Estimates, from a fitted model

Columns: ML-estimated band gap [electron-volts]; ML-estimated enthalpy of formation [eV per atom]; ML-estimated thermal conductivity [W/(m K)]; ML-estimated static dielectric constant
NaCuClTe3 (#63), 0.79, -0.58, 1.41, 16.6
CsErTe3O8, 3.47, -1.86, 1.02, 17.1
Be0.85Pd0.15O, 2.85, -2.70, 19.7, 7.6
Cr(SbSe2)2, 0.62, -0.40, 0.96, 42.7
Ca2CuS3, 1.97, -1.69, 1.93, 12.1
Cu2Zn0.89Cd0.11SnS4, 1.49, -0.59, 3.65, 10.7
Sr2H2Bi4O9, 2.95, -1.68, 1.29, 23.6
Cu2GeSe1.91Te1.09, 0.71, -0.24, 1.62, 14.9